# Output of a DFT surrogate for materials that may not exist (not calculations)

Compound; Space group; Theory; Lateral contraction ratio ν
La2YPd3Ge4; P-4m2, tetragonal; ML-r2SCAN meta-GGA; 0.340